Surrogate-model predictions

compound	functional	remark	result
zinc-blende AlSb (110)/monoclinic Zn2V2O7 (110) junction	ML-estimated r2SCAN+rVV10	-	work per unit area to separate the interface into two free surfaces 1.01 J/m²
zinc-blende ZnTe (100)/orthorhombic Na2PtO2 (001) junction	ML-estimated r2SCAN+rVV10	-	work per unit area to separate the interface into two free surfaces 0.65 J/m²
hexagonal NiSb (0001)/cubic PbTe (111) junction	ML-estimated r2SCAN+rVV10	this method failed a lab check: work of separation	work per unit area to separate the interface into two free surfaces 1.58 J/m²
scheelite-type CaZnF4 (001)/cubic C (100) junction	ML-estimated r2SCAN+rVV10	-	work per unit area to separate the interface into two free surfaces 0.47 J/m²
Pt (001)/molybdite-type MoO3 (100) stack	ML-estimated r2SCAN+rVV10	this method failed a lab check: a work of adhesion's change between two substrates	reversible work per unit area to separate the interface into two free surfaces 0.81 J/m²
tetragonal Ta2B (001)/hexagonal WS2 (0001) junction	ML-estimated r2SCAN+rVV10	this method failed a lab check: work of separation	work per unit area to separate the interface into two free surfaces 1.36 J/m²
hexagonal PdTe (0001)/tetragonal Zr2Si (211) junction	ML-estimated r2SCAN+rVV10	-	work per unit area to separate the interface into two free surfaces 2.98 J/m²
orthorhombic Pd3B (010)/cubic RuAl (111) junction	ML-estimated r2SCAN+rVV10	-	work per unit area to separate the interface into two free surfaces 3.93 J/m²
orthorhombic Cu3Ge (001)/orthorhombic NiSi (011) junction	ML-estimated r2SCAN+rVV10	-	work per unit area to separate the interface into two free surfaces 2.43 J/m²
Fm-3m Co2FeGa(111) on Cmcm TlI(010)	ML-estimated r2SCAN+rVV10	this method failed a lab check: work of separation	work per unit area to separate the interface into two free surfaces 1 J/m²
antiperovskite Ti3AlN (100)/tetragonal AlInP2 (100) [zincblende (110)] junction	ML-estimated r2SCAN+rVV10	this method failed a lab check: work of separation	work per unit area to separate the interface into two free surfaces 1.81 J/m²
P4/mbm Hf3Si2(110) on C2/m Nb2Se(001)	ML-estimated r2SCAN+rVV10	-	work per unit area to separate the interface into two free surfaces 2.54 J/m²